Surrogate-model predictions

When Al on Si's site next to Te on O's site in zircon, ZrSiO4 is calculated with ML-HSE06 (remark: shallow levels aren't counted), the thermodynamic charge transition level (+3/+2) from the valence band is 1.1 eV.

We ran surrogate HSE06 on the first-neighbour pair formed by Ge at a site normally held by Si and Cr at an interstitial site in 3C-SiC (remark: shallow levels aren't counted) and found that its ε(+2/+1) referenced to the valence band edge is 1 eV.

We ran surrogate HSE06 on substitutional chlorine on the oxygen sublattice paired with a sodium atom occupying a tin site in rutile SnO2 and found that its binding energy (positive if they attract) (Cl_O(+1) + Na_Sn(-3) → Cl_O–Na_Sn(-2)) is 2.1 eV.

We ran estimated HSE06 on a complex of Al at a Ga site and a C atom occupying a Ga site in β-Ga2O3 and found that its binding energy when E_F lies at mid-gap is 0.05 eV.

We ran ML-predicted HSE06 on the La_Al-Cr_i pair in α-Al2O3 (remark: shallow levels aren't counted) and found that its ε(+4/+3) − E_V is 0.02 eV.

When interstitial F next to interstitial Na in sinoite (Si2N2O) is calculated with surrogate HSE06 (remark: shallow levels aren't counted), the 0/-2 ionization level above the VBM is 5.36 eV.

When a nearest-neighbor pair of a Pt_Si substitution and Au at a Si site in diamond cubic Si [Fd-3m] is calculated with surrogate HSE06 (remark: shallow levels aren't counted), the transition level above valence band (+1/0) is 0.31 eV.

We ran ML-HSE06 on Ge on Al's site next to interstitial Li in 2H-AlN and found that its reaction energy gain for Ge_Al(-1) + Li_i(-1) → Ge_Al–Li_i(-2) is 1.22 eV.

We ran estimated HSE06 on strontium on the titanium site paired with a fluorine interstitial in rutile TiO2 [P42/mnm] and found that its binding energy (positive if they attract) (Sr_Ti(-2) + F_i(-1) → Sr_Ti–F_i(-3)) is 0.32 eV.

We ran ML-HSE06 on a vacancy on the Si sublattice directly beside substitutional C on the O site in α-quartz SiO2 (remark: shallow levels aren't counted) and found that its transition level above valence band (-1/-2) is 5.42 eV.

We ran surrogate HSE06 on a single Ti atom replacing Hf and an interstitial Cu atom on neighbouring sites in monoclinic HfO2 (remark: shallow levels aren't counted) and found that its ε(0/-1) measured down from the conduction band edge is 0.74 eV.

We ran ML-estimated HSE06 on an interstitial H atom directly beside K on the In sublattice in InGaZnO4 [P2/m] (an ordered alloy) and found that its binding energy (positive if they attract) (K_In(-2) + H_i(+1) → K_In–H_i(-1)) is 1.26 eV.

We ran surrogate HSE06 on a Li atom at an interstitial site beside Nb on the Si site in β-Si3N4 and found that its binding energy when E_F lies at the conduction band's bottom is 1.11 eV.

We ran ML-predicted HSE06 on a complex of an arsenic atom occupying a magnesium site and nitrogen substituting for oxygen in rock-salt MgO (remark: shallow levels aren't counted) and found that its transition level for +3/+2 relative to the VBM is 0.31 eV.

We ran estimated HSE06 on the 1NN complex of one Ni atom in an interstitial position with P substituting for O in rhombohedral LaAlO3 and found that its binding energy (positive if they attract) (between neutral defects) is 2.05 eV.

We ran estimated HSE06 on the nearest-neighbour pair of one N atom in place of a host Ge atom and the Sb-on-Si substitution in zinc-blende SiGe [F-43m] (an ordered alloy) and found that its Fermi-level-dependent binding energy at mid-gap is 1.06 eV.